# Values estimated by a neural network for real and hypothetical materials (not calculations)

1. Ni4B3/ZnO(0001): ML-r2SCAN with HSE06 band edges (remark: this method failed a lab check) Schottky barrier to the conduction band -0.3 eV
2. cubic TaZn (Pm-3m): ML-DFT-r2SCAN bulk elastic modulus 171 GPa
3. monoclinic BaMg9Cd2InGa (P21/m): ML-DFT-r2SCAN plasma frequency 3.6 eV
4. TiTaWSb (Pmmm), (100) surface: ML-DFT-r2SCAN surface energy 2.0 J m-2
5. WMoO6 (P-6): ML-DFT-r2SCAN static k value 29
6. trigonal CoPPd (P3m1): ML-DFT-r2SCAN plasma frequency 3.6 eV
7. rhombohedral CoPd3 (R-3m): ML-DFT-r2SCAN intrinsic resistivity at 300 K 5 uOhm cm
8. tetragonal Na2Y8Ag2Se3S (P4): ML-DFT-HSE06 predicted electronic band gap 0.0 eV